Working with Nb₃CoSb₆? Remember its ML-estimated electrical resistivity is 106 microhm-centimetres.